crystal	space group	system	functional	remark	result
Pt6IrCu	P-6m2, No. 187	-	ML-r²SCAN	-	predicted energy band gap 0.00 eV
Pb2NbPuO8	Cmmm, No. 65	-	ML-r²SCAN	-	formation energy per atom -2.15 eV per atom
R-3m B6As(10-11) on Fd-3m Ge(111)	-	-	ML-r²SCAN+rVV10 with HSE06 band edges	-	VBO (B6As relative to Ge) -1.86 eV
Ba3FeSe4I	I4/mcm, No. 140	iodine vacancy, at the allowed chemical potentials that minimize its formation energy	ML-r²SCAN+rVV10 with HSE06 band edges	further charges may be stable	formation energy with the Fermi level at midgap 0.76 eV